# Learned estimates of DFT results for possibly hypothetical materials (not first-principles results)

Q: What does ML-HSE06 give for a (001) slab of güggenite (Cu2MgO3) (from the bulk band edges)?
A: The ionization energy is 4.55 eV.

Task: estimate the ML-r2SCAN result for CaBi2Ta2Te9 (010) [Cmc21, #36].
Answer: surface energy 0.11 J/m2